Properties predicted by machine learning (not calculations):

Calculations on the (101) surface of BaTi2Tc3 intermetallic (space group No. 129) with ML-RPBE yield an E_ads of CO (RPBE) of -2.3 eV.

With an ML model of the study of adsorption in HSE06 (starting from r2SCAN's structures), we obtain for the (100) surface of BaLaZnTl (space group F-43m) a ΔE_H* (HSE06) of -0.6 eV.

With an ML model of the study of adsorption in HSE06+D4 (starting from r2SCAN's structures), we obtain for the (102) surface of orthorhombic perovskite SrRuO3 a CO adsorption energy (HSE06+D4) of -2.0 eV.

With an ML model of the study of adsorption in HSE06 (starting from r2SCAN's structures), we obtain for the (100) surface of Cu2MnGe (space group P4/mmm) a CO adsorption energy (HSE06) of -1.0 eV.

With ML-DFT (r2SCAN), we obtain for the (10-11) surface of Y6TiBi2 intermetallic (space group No. 189) a meta-GGA (r2SCAN) adsorption energy for *F of -3.5 eV.

With an ML model of the study of adsorption in HSE06 (starting from r2SCAN's structures), we obtain for the (2-1-14) surface of molybdenum nitride Mo6N5 (space group No. 151) a ΔE_O* (HSE06) of -1.3 eV.

With ML-RPBE, we obtain for the (110) surface of NbNi4Au (space group F-43m) a ΔE_H (RPBE) of -0.5 eV.

With ML-DFT (r2SCAN), we obtain for the (021) surface of Ca3HfAs2Te2 (space group No. 65) a meta-GGA (r2SCAN) adsorption energy for *O of -0.2 eV.

With ML-RPBE, we obtain for the (112) surface of La2Ir4ZnSi3 (space group P-4m2) a ΔE_N (RPBE) of -0.4 eV.

With an ML model of the study of adsorption in HSE06 (starting from r2SCAN's structures), we obtain for the (100) surface of molybdenum tantalum carbide Mo3Ta2C (space group No. 213) an OH adsorption energy (HSE06) of -2.0 eV.

With an ML model of the study of adsorption in HSE06+D4 (starting from r2SCAN's structures), we obtain for the (131) surface of ZrGa2 (space group Cmcm) an energy change on sulfur adsorption using the HSE06 hybrid functional with Grimme's D4 dispersion of -2.4 eV.

Calculations on the (11-23) surface of Y4Au9Si5 (space group R-3m) with ML-DFT (r2SCAN) yield a meta-GGA (r2SCAN) adsorption energy for *N of -0.9 eV.